RbNa2Ag3Sb2 (R-3m) / ML-r²SCAN + SOC / conduction spin splitting 0.0 meV
ZnNi3S4 (R-3m) / ML-r2SCAN / hole Frohlich coupling 0.50